* Ru2Co(0001) surface (P-3m1, no. 164): ML-r2SCAN meta-GGA specific surface energy 2.38 J m⁻²
* LuCo2CuGe5Ir2(103) surface (I4/mmm, no. 139): ML-r2SCAN meta-GGA specific surface energy 1.32 J m⁻²
* CuPdSe2(0001) surface (P-3m1, no. 164): ML-DFT (PBEsol) specific surface energy 0.47 J m⁻²
* ordered ZnTe0.75S0.25(230) surface (Pmc21, no. 26): ML-r2SCAN meta-GGA specific surface energy 0.29 J m⁻²
* Ga3Am(BO3)4 (C2), (011) surface: ML-r2SCAN meta-GGA specific surface energy 0.98 J m⁻²
* Nb4Ir(01-12) surface (R-3m, no. 166): ML-r2SCAN meta-GGA specific surface energy 2.72 J m⁻²
* ScVC2(10-17) surface (R-3m, no. 166): ML-DFT (PBEsol) specific surface energy 1.84 J m⁻²
* CaInI3(010) surface (Cmcm, no. 63): ML-r²SCAN+rVV10 specific surface energy 0.20 J m⁻²
* ZnSnCl4 (P21/c), (100) surface: ML-r²SCAN+U+rVV10 specific surface energy 0.17 J m⁻²
* La2BiTe(01-15) surface (R-3m, no. 166): ML-r2SCAN meta-GGA specific surface energy 0.60 J m⁻²
* YRhSn2(100) surface (P4/mmm, no. 123): ML-r2SCAN meta-GGA specific surface energy 1.00 J m⁻²
* Ge3B22C4(010) surface (Cm, no. 8): ML-r2SCAN meta-GGA specific surface energy 2.80 J m⁻²
* Sc2Si3(112) surface (P-1, no. 2): ML-r2SCAN meta-GGA specific surface energy 1.10 J m⁻²
* AgZnAlS3(20-1) surface (Cm, no. 8): ML-r2SCAN meta-GGA specific surface energy 0.48 J m⁻²
* Cu3Sc(221) surface (Pm-3m, no. 221): ML-r2SCAN meta-GGA specific surface energy 1.51 J m⁻²
* LaNiSe (P63/mmc), (0001) surface: ML-r2SCAN meta-GGA specific surface energy 1.13 J m⁻²
* MgMn6Al3Si3Ag4(110) surface (P4/mmm, no. 123): ML-r2SCAN meta-GGA specific surface energy 1.25 J m⁻²
* Pd2Cd3(101) surface (Immm, no. 71): ML-r2SCAN meta-GGA specific surface energy 0.96 J m⁻²
* Mg2MoGe3N6 (P-1), (010) surface: ML-r2SCAN meta-GGA specific surface energy 1.28 J m⁻²
* Ru7In3 (C2/m), (11-1) surface: ML-r2SCAN meta-GGA specific surface energy 1.70 J m⁻²
* Zr2Be2Cl(0001) surface (P63/mmc, no. 194): ML-r2SCAN meta-GGA specific surface energy 0.51 J m⁻²
* Ba12GdCo3Sn3P5 (R3), (11-20) surface: ML-r2SCAN meta-GGA specific surface energy 0.52 J m⁻²
* Ge2Ru2Se3S3O(10-11) surface (R-3, no. 148): ML-r²SCAN+rVV10 specific surface energy 0.89 J m⁻²
* CaScO(SbO4) (C2/c), (010) surface: ML-r2SCAN meta-GGA specific surface energy 1.01 J m⁻²